Ni3Pb2Te2 homobilayer
functional: ML-r²SCAN+rVV10
remark: this method failed a lab check
separation work: 0.483 J m-2

ZrTe3 homobilayer
functional: ML-r²SCAN+rVV10
remark: this method failed a lab check
separation work: 0.376 J m-2

NbOCl2 homobilayer
functional: ML-r²SCAN+rVV10
remark: this method failed a lab check
separation work: 0.218 J m-2

V2Se homobilayer
functional: ML-r²SCAN+rVV10
remark: this method failed a lab check
separation work: 0.489 J m-2

Mg3Ge2O5(OH)4 homobilayer
functional: ML-r²SCAN+rVV10
remark: this method failed a lab check
separation work: 0.348 J m-2

bilayer InSiTe
functional: ML-r²SCAN+rVV10
remark: this method failed a lab check
separation work: 0.258 J m-2

SbI3 homobilayer
functional: ML-r²SCAN+rVV10
remark: this method failed a lab check
separation work: 0.192 J m-2

HfNCl bilayer (space group No. 59)
functional: ML-r²SCAN+rVV10
remark: this method failed a lab check
separation work: 0.251 J m-2